Estimates, from a fitted model

For each compound: ML-estimated atomic volume Ω [Å³]; ML-estimated Debye temperature [K]; ML-estimated Young's modulus [GPa]
KC6O2N2H5S 11.8, 270, 19.4
Rb4CdAs2 42, 140, 16.9
H20Mo7As6Se23N2 [#13] 18.7, 200, 29.1
TlZn4B3O7.2N1.8 13.1, 340, 83
KLi0.92Tl0.08Se 25, 250, 36.0
SrPdI4O12 15.9, 230, 43.2
Ca2C2N3 [#194] 15.7, 390, 56
Er2Ga5 [#65] 19.5, 290, 120
Cd2Ni2OF6 [Fd-3m] 12.1, 350, 100
Cs3AgP4Se8 31, 140, 20.4
Fe3Pd2Se2 15.5, 220, 75
SrSiH6O6 9.3, 450, 63
As2N5F11 [#15] 15.4, 180, 15.1
K3Mn3H5P5O21 11.9, 380, 59
Cs3KCrAs3S8 29, 170, 23.6
Si4SbIO10 16.5, 370, 65
EuBSe3O12 14.0, 310, 59
Ba4Pr4Cu3PtO15 14.8, 340, 132
K6Sc3Cu3Mo2F33 14.7, 300, 43.7
Y21Zn25 22, 300, 92
Na2Mn2Te3S9 24, 210, 30.8
K4Rb3Ga2BF16 16.2, 270, 36.3
Nd2VCu3B7O19 10.7, 490, 125
La2Te5 [#63] 32, 190, 62
Sc5Si4 18.8, 500, 150
CaBr6O 32, 130, 14.5
NbH12B5Cl3O 11.7, 270, 18.6
K2CoHg2Cl8 27, 150, 18.9
KH3IN 19.6, 180, 16.8
AgSn2F5 17.1, 190, 28.7
K4I2O 34, 170, 22.3
Ti8As3 [C2/m] 16.1, 350, 174